formula; method; remark; formation energy [eV/atom]
amorphous Si61Al39 oxynitride with 6% N; ML-r2SCAN; a learned potential made the glass; -2.8
amorphous As20Se63Te17; ML-r2SCAN+D3; a learned potential made the glass; 0.0